At the ML-r2SCAN meta-GGA level, SnNiMn (#216) (remark: probably metallic, and in good metals electrons carry most of the heat) shows a theoretical minimum κ$_{L}$ of 0.810 W m-1 K-1.
At the ML-r2SCAN meta-GGA level, NbSrSi$_{2}$B$_{2}$ (#164) (remark: probably metallic, and in good metals electrons carry most of the heat) shows a theoretical minimum κ$_{L}$ of 1.50 W m-1 K-1.
At the ML-r2SCAN meta-GGA level, AgRh$_{2}$Cd$_{3}$ (#65) (remark: probably metallic, and in good metals electrons carry most of the heat) shows a theoretical minimum κ$_{L}$ of 0.717 W m-1 K-1.
At the ML-r2SCAN meta-GGA level, Al$_{6}$Ti$_{5}$Sr (#146) (remark: probably metallic, and in good metals electrons carry most of the heat) shows a theoretical minimum κ$_{L}$ of 1.14 W m-1 K-1.
According to ML-r2SCAN meta-GGA, Ir$_{4}$CoLa$_{2}$P$_{3}$ (#115) (remark: probably metallic, and in good metals electrons carry most of the heat) has a theoretical minimum κ$_{L}$ of 0.89 W m-1 K-1.
According to ML-r2SCAN meta-GGA, Ga$_{2}$Ba$_{5}$ (#15) (remark: probably metallic, and in good metals electrons carry most of the heat) has a theoretical minimum κ$_{L}$ of 0.221 W m-1 K-1.
According to ML-r2SCAN meta-GGA, Ir$_{9}$Y$_{2}$B$_{6}$ (#191) (remark: probably metallic, and in good metals electrons carry most of the heat) has a theoretical minimum κ$_{L}$ of 1.17 W m-1 K-1.
At the ML-r2SCAN+rVV10 level, RuZr$_{2}$Ce$_{4}$I$_{10}$ (#156) shows a theoretical minimum κ$_{L}$ of 0.275 W m-1 K-1.
According to ML-r2SCAN meta-GGA, YMnTiZr (#99) (remark: probably metallic, and in good metals electrons carry most of the heat) has a theoretical minimum κ$_{L}$ of 0.681 W m-1 K-1.
According to ML-r2SCAN meta-GGA, Rh$_{2}$CrTa (#123) (remark: probably metallic, and in good metals electrons carry most of the heat) has a theoretical minimum κ$_{L}$ of 1.04 W m-1 K-1.
According to ML-r2SCAN meta-GGA, ScTa7Ti5Pd7 (Cmmm) (remark: probably metallic, and in good metals electrons carry most of the heat) has a theoretical minimum κ$_{L}$ of 0.788 W m-1 K-1.
At the ML-r2SCAN meta-GGA level, Rh$_{3}$Ca$_{2}$Si (#8) (remark: probably metallic, and in good metals electrons carry most of the heat) shows a theoretical minimum κ$_{L}$ of 0.84 W m-1 K-1.
According to ML-r2SCAN meta-GGA, Y6CrSn2S14 (P3) has a theoretical minimum κ$_{L}$ of 0.717 W m-1 K-1.
At the ML-r2SCAN meta-GGA level, WZn$_{2}$Mn$_{3}$N$_{6}$ (#194) (remark: probably metallic, and in good metals electrons carry most of the heat) shows a theoretical minimum κ$_{L}$ of 1.52 W m-1 K-1.
At the ML-r2SCAN meta-GGA level, Zr3Pt5 (Ibam) (remark: probably metallic, and in good metals electrons carry most of the heat) shows a theoretical minimum κ$_{L}$ of 0.675 W m-1 K-1.
According to ML-r2SCAN meta-GGA, Rh$_{5}$GaSc$_{4}$ (#123) (remark: probably metallic, and in good metals electrons carry most of the heat) has a theoretical minimum κ$_{L}$ of 1.00 W m-1 K-1.
According to ML-r2SCAN meta-GGA, RaTiS$_{3}$O$_{12}$ (#161) has a theoretical minimum κ$_{L}$ of 0.89 W m-1 K-1.
At the ML-r2SCAN meta-GGA level, Mo$_{4}$NdK$_{5}$O$_{16}$ (#88) shows a theoretical minimum κ$_{L}$ of 0.704 W m-1 K-1.
According to ML-r2SCAN+rVV10, La8Bi3Te4S (R-3m) (remark: probably metallic, and in good metals electrons carry most of the heat) has a theoretical minimum κ$_{L}$ of 0.428 W m-1 K-1.
At the ML-r2SCAN meta-GGA level, SrMnRuPt3W2 (P21/m) (remark: probably metallic, and in good metals electrons carry most of the heat) shows a theoretical minimum κ$_{L}$ of 0.685 W m-1 K-1.
At the ML-r2SCAN+U level, CoLaGeO$_{6}$ (#149) shows a theoretical minimum κ$_{L}$ of 1.36 W m-1 K-1.
At the ML-r2SCAN+U level, LiCoAsO₄ (I4̄, no. 82) shows a theoretical minimum κ$_{L}$ of 1.03 W m-1 K-1.
According to ML-r2SCAN+U, Nb$_{3}$YbSr$_{6}$O$_{14}$ (#99) (remark: probably metallic, and in good metals electrons carry most of the heat) has a theoretical minimum κ$_{L}$ of 1.20 W m-1 K-1.
At the ML-r2SCAN+U level, Ba$_{2}$PuO$_{10}$P$_{2}$ (#12) shows a theoretical minimum κ$_{L}$ of 0.731 W m-1 K-1.
At the ML-r2SCAN meta-GGA level, Sr2Y2TeSe3 (P-4m2) (remark: probably metallic, and in good metals electrons carry most of the heat) shows a theoretical minimum κ$_{L}$ of 0.575 W m-1 K-1.
At the ML-r2SCAN+rVV10 level, WCu$_{2}$S$_{7}$ (#4) shows a theoretical minimum κ$_{L}$ of 0.496 W m-1 K-1.
According to ML-r2SCAN meta-GGA, Tb₂CoGe₂ (C2/m) (remark: probably metallic, and in good metals electrons carry most of the heat) has a theoretical minimum κ$_{L}$ of 0.730 W m-1 K-1.
At the ML-r2SCAN+U level, W$_{2}$TiO$_{8}$ (#12) shows a theoretical minimum κ$_{L}$ of 0.90 W m-1 K-1.
At the ML-r2SCAN meta-GGA level, Sc2Ti12V3Ag14Mo3 (C2/m) (remark: probably metallic, and in good metals electrons carry most of the heat) shows a theoretical minimum κ$_{L}$ of 0.791 W m-1 K-1.
According to ML-r2SCAN meta-GGA, Pd$_{5}$HfCa$_{4}$ (#123) (remark: probably metallic, and in good metals electrons carry most of the heat) has a theoretical minimum κ$_{L}$ of 0.578 W m-1 K-1.
According to ML-r2SCAN meta-GGA, GaNb$_{2}$YO$_{8}$ (#164) has a theoretical minimum κ$_{L}$ of 1.04 W m-1 K-1.
At the ML-r2SCAN meta-GGA level, Ti$_{3}$Se$_{4}$ (#176) (remark: probably metallic, and in good metals electrons carry most of the heat) shows a theoretical minimum κ$_{L}$ of 0.743 W m-1 K-1.